ML estimates for known or invented materials

K3NaBe2O4 (P21/c) was studied in ML-HSE06, where its estimated minimum direct band gap equals 4.71 eV. ZnCu8As10Cl8O20 (P-1) was studied in ML-HSE06, where its estimated minimum direct band gap equals 2.41 eV.